Estimates, from a fitted model

For each compound: ML-estimated melting temperature [kelvins]; ML-estimated room-temperature thermal conductivity [W/(cm K)]; ML-estimated formation enthalpy per atom [eV/atom]; ML-estimated bulk modulus B [GPa]
P63cm Ga3Au | 570 0.31 -0.15 82
CsYSe2 | 1700 0.018 -2.01 38.8
Au8In21 | 600 0.37 -0.18 65
Cs3LaF6 | 1200 0.009 -3.49 26.0
InMg2 | 730 0.59 -0.13 42.0
HfZnAg2S4 | 1300 0.0063 -0.90 56
LaCu | 970 0.20 -0.15 47.5
HoMn | 1400 0.067 -0.07 57
P4/mnc Cs4HgI6 | 730 0.0034 -1.40 9.9
EuNiGe2 | 1400 0.13 -0.67 82
OsSn3 | 1400 0.10 -0.06 110
Mo3Pt2 | 2100 0.17 -0.25 281
BaAs2H6O9 | 750 0.014 -1.55 34.3
CdF3Na | 1100 0.023 -2.62 57
Er2Mg17 | 980 0.33 -0.05 40.1
Cs2LiAlH6 | 760 0.018 -0.37 18.3
K3ZrCl7 | 860 0.0070 -2.23 14.6
Rb3SmBr6 | 1000 0.0062 -2.11 12.7
Tb5Ni2Sb4 | 1800 0.075 -1.03 77
B2Ag2S7 | 740 0.014 -0.29 23.7
NiSiO3 | 1800 0.071 -2.38 141
Cs3Y2HI9Cl | 830 0.0040 -1.62 12.0
NaCa2H3F2 | 1100 0.033 -1.89 43.0
Tl2Sn(SbS3)2 | 800 0.0067 -0.40 24.7